Surrogate-model predictions for known or invented materials.

ML-r2SCAN+rVV10 predicts that 1L GeS/Pt$_3$Sn(111) has a W$_{ad}$ (unrelaxed) of 1.75 J/m².
ML-r2SCAN meta-GGA predicts that HoHf$_3$Al$_3$Pd$_4$ [Pnma] has a room-temperature resistivity of 99 μΩ-cm.
ML-r2SCAN+rVV10 predicts that melt-quenched amorphous Si$_{0.95}$B$_{0.05}$O$_{0.267}$N$_{1.139}$ (remark: a learned potential made the glass) has an elastic modulus of 227 GPa.
ML-r2SCAN meta-GGA gives AlSi$_8$As [Pmn2$_1$] an electronic contribution to the dielectric constant from r2SCAN of 11.1.
ML-r2SCAN meta-GGA predicts that Al$_8$O$_7$Cl$_8$(100) surface [Cmm2] (from the bulk band edges) has an E$_{vac}$ − E$_{VBM}$ of 6.72 eV.
ML-HSE06 hybrid DFT gives AsP$_3$Rh$_4$O$_{16}$ [Cmmm] a predicted bandgap of 1.03 eV.
ML-r2SCAN+rVV10 with HSE06 band edges gives PdCoO$_2$(01-12) on an AlInP$_2$(001) [zincblende (100)] substrate (remark: this method failed a lab check) a Schottky barrier Φ$_n$ of 1.46 eV.
ML-r2SCAN+rVV10 predicts that amorphous Ge53Al27Ti20 oxide (remark: a learned potential made the glass) has a mass per unit volume of 3.74 g/cm^3.
ML-RPBE gives DyMn$_2$Al$_2$B(001) surface [P4/mmm] an OOH adsorption energy (RPBE) of 1.67 eV.
ML-r2SCAN meta-GGA predicts that Ba$_5$SnBr$_4$ [Pm] has a formation energy of -1.74 eV/atom.
ML-r2SCAN+D3 gives amorphous S16Te84 (remark: a learned potential made the glass) a predicted bandgap energy with band tails omitted of 0.87 eV.
ML-r2SCAN with HSE06's shift predicts that melt-quenched amorphous 75.8SiO$_2$-17.4Ta$_2$O$_5$-6.8B$_2$O$_3$ (mol%) (remark: a learned potential made the glass; this method failed a lab check) has a predicted E$_{Tauc}$ of 5.34 eV.
ML-r2SCAN+rVV10 gives bilayer LaTe2S (remark: this method failed a lab check) a work of separation W$_{sep}$ of 0.381 J/m².
ML-r2SCAN meta-GGA gives MgTiN$_2$ [Pmc2$_1$] an average electron effective mass of 0.97 m0.
an ML model of a dielectric-dependent hybrid+SOC gives the β-Al$_{1.5}$Ga$_{0.5}$O$_3$/β-Al$_{1.25}$Ga$_{0.75}$O$_3$ heterojunction, (001) orientation, at the in-plane lattice constant of β-Ga$_2$O$_3$ (remark: this method failed a lab check) an E$_v$(β-Al$_{1.5}$Ga$_{0.5}$O$_3$) - E$_v$(β-Al$_{1.25}$Ga$_{0.75}$O$_3$) of -0.08 eV.
ML-r2SCAN meta-GGA gives BiSc$_4$SSe$_2$ [P2/m] a plasma energy ħω_p of 3.27 eV.
ML-r2SCAN+rVV10 with HSE06 band edges gives 1L HfSe$_2$/Ir(110) (remark: this method failed a lab check) a Schottky barrier Φ$_n$ of 0.42 eV.
ML-r2SCAN+rVV10 gives melt-quenched amorphous 73HfO$_2$-15SiO$_2$-8BaO-4SrO (mol%) (remark: a learned potential made the glass) a formation energy per atom of -3.59 eV/atom.
ML-r2SCAN meta-GGA gives the (001) surface of Pd4CuInP [P4/mmm] an E$_{vac}$ − E$_F$ of 5.21 eV.
ML-r2SCAN+rVV10 gives amorphous Zn74Ga23Sn3 oxide (remark: a learned potential made the glass) a mass per unit volume of 5.48 g/cm^3.
ML-r2SCAN meta-GGA predicts that HfTiAs2Se2 [Imm2] has a plasma energy ħω_p of 1.29 eV.
ML-r2SCAN meta-GGA gives melt-quenched amorphous Si$_{0.58}$Y$_{0.26}$Sr$_{0.16}$O$_{1.308}$N$_{0.268}$ (remark: a learned potential made the glass) a predicted band gap including tail states of 3.75 eV.
ML-HSE06+SOC predicts that the In$_{0.3125}$Ga$_{0.6875}$Sb/Zn$_{0.5}$Cd$_{0.5}$S$_{0.125}$Se$_{0.125}$Te$_{0.75}$ heterojunction, (001) orientation, at the in-plane lattice constant of InAs (remark: this method failed a lab check) has an E$_c$(Zn$_{0.5}$Cd$_{0.5}$S$_{0.125}$Se$_{0.125}$Te$_{0.75}$) - E$_c$(In$_{0.3125}$Ga$_{0.6875}$Sb) of 0.10 eV.
ML-r2SCAN with hybrid band edges predicts that amorphous Pr0.6Al0.4O1.5 on Si (remark: a learned potential made the glass; this method failed a lab check; 4f levels left out) has a conduction band offset (barrier for electrons) of 1.88 eV.
ML-GGA-PBEsol gives K6Si10O23 [Amm2] a formation energy of -2.68 eV/atom.
ML-r2SCAN with HSE06 band edges predicts that copper at the oxygen position in tin(IV) oxide [Pbcn] (remark: further charges may be stable) has a transition level ε(+1/0) measured from the VBM of 2.66 eV.
an ML model of the study of a defect (r2SCAN, against HSE06's band edges) gives interstitial hydrogen in Ra$_3$Sr$_3$Ge$_2$O$_2$ [P-1] (remark: further charges may be stable) a mid-gap defect formation energy in the most favourable chemical-potential limit of 0.35 eV.
ML-HSE06+D3 gives AgBSe2 [I-42d] (remark: without LO-TO splitting) a highest optical phonon frequency at Γ of 601 cm^-1.
ML-r2SCAN meta-GGA gives a NiSi$_2$/AlGaN$_2$(0001) stack a specific interfacial energy of 1.16 J/m².
ML-HSE06+SOC predicts that the In$_{0.4375}$Ga$_{0.5625}$P/In$_{0.1875}$Al$_{0.8125}$As$_{0.4375}$P$_{0.5625}$ heterojunction, (001) orientation, at the in-plane lattice constant of Al$_{0.375}$Ga$_{0.625}$As (remark: this method failed a lab check) has an E$_c$(In$_{0.1875}$Al$_{0.8125}$As$_{0.4375}$P$_{0.5625}$) - E$_c$(In$_{0.4375}$Ga$_{0.5625}$P) of -0.15 eV.
ML-r2SCAN with HSE06 band edges predicts that PtGa2 on CdTe(110) (remark: this method failed a lab check) has a Schottky barrier Φ$_n$ of 0.24 eV.
ML-r2SCAN+rVV10 predicts that amorphous C87B6Si5N2 at 3.133 g/cm³ (remark: a learned potential made the glass) has a formation energy per atom of 0.57 eV/atom.